Approximate values from a learned model for known or invented materials.

With ML-r2SCAN+U shifted to the HSE06 gap, we obtain for EuSbV2O8 [P-3m1, no. 164] an optical birefringence at 589 nm of 0.30. With ML-r2SCAN with HSE06 band edges, we obtain for a native sodium interstitial in Na6NI3 [Ibca, no. 73] (in the growth environment that most promotes this defect) (remark: further charges may be stable) a defect formation energy ΔH_D,q (q = +1, E_F = E_V) of -1.38 eV. Calculations on Ca4Ga6Si3Ni8Au2 [P-4m2, no. 115] with ML-r2SCAN yield an absorptive part of the interband relative permittivity at 1 eV of 31.0. With ML-HSE06, we obtain for LuInO3 [Pnma] a refr. index of 2.02.